Estimated by a model fitted to DFT

| compound | functional | W_sep [J m⁻²] |
|---|---|---|
| cubic Pd3Sn(111)/B20 PdGa(110) junction | ML-estimated r2SCAN+rVV10 | 2.53 |